Surrogate-model predictions

We ran ML-r2SCAN+rVV10 on P4/nmm WO3(001) on R-3c LaAlO3(01-12) and found that its interface separation energy is 2.33 J m⁻². When CaFe2O4-type SrY₂O₄ (100) on a hexagonal CdS (10-10) substrate is calculated with ML-r2SCAN+rVV10, the interface separation energy is 0.65 J m⁻². We ran ML-r2SCAN+rVV10 on Au (111)/MoC (10−11) (remark: this method has passed no lab check, and failed one on pairs that react) and found that its work of interfacial separation per unit area is 2.71 J m⁻². We ran ML-r2SCAN+rVV10 on cubic Li₃Sb (110) on an orthorhombic La₄O₄Se₃ (110) substrate and found that its interface separation energy is 1.56 J m⁻². We ran ML-r2SCAN+rVV10 on In (101)/MgWO₄ (010) (remark: this method failed a lab check: a work of adhesion's change between two substrates) and found that its work of interfacial separation per unit area is 0.38 J m⁻². When P63/mmc Os(0001) on Fm-3m Co(111) is calculated with ML-r2SCAN+rVV10, the interface separation energy is 5.09 J m⁻². When I-42m V3S(110) on P4mm BaTiO3(110) is calculated with ML-r2SCAN+rVV10 (remark: this method failed a lab check: work of separation), the interface separation energy is 1.85 J m⁻². When R-3m LiPb(11-20) on Pnma NiSi(011) is calculated with ML-r2SCAN+rVV10, the interface separation energy is 1.53 J m⁻². When P63/mmc Dy(0001) on P63/mmc Ho(10-11) is calculated with ML-r2SCAN+rVV10, the interface separation energy is 2.13 J m⁻². We ran ML-r2SCAN+rVV10 on hexagonal La (0001) on a cubic ScAl₃ (111) substrate and found that its interface separation energy is 2.08 J m⁻². When cubic V₃Sn (100) on an orthorhombic NiSi (001) substrate is calculated with ML-r2SCAN+rVV10, the interface separation energy is 3.65 J m⁻². When Cmcm ScSi(010) on Cmcm BaPd(111) is calculated with ML-r2SCAN+rVV10, the interface separation energy is 1.53 J m⁻². When hexagonal HfB₂ (11-20) on a tetragonal PtS (101) substrate is calculated with ML-r2SCAN+rVV10 (remark: this method failed a lab check: work of separation), the interface separation energy is 2.7 J m⁻². When C15 MgCu₂ (111) on a MAX-phase V₂GaC (0001) substrate is calculated with ML-r2SCAN+rVV10, the interface separation energy is 4.28 J m⁻². We ran ML-r2SCAN+rVV10 on anti-ThCr2Si2-type Gd₂BiO₂ (001) on a brownmillerite Ba₂In₂O₅ (100) substrate (remark: this method failed a lab check: work of separation) and found that its interface separation energy is 3.24 J m⁻². We ran ML-r2SCAN+rVV10 on marcasite-type CuSe₂ (010) on a B2 VTc (110) substrate and found that its interface separation energy is 3.05 J m⁻².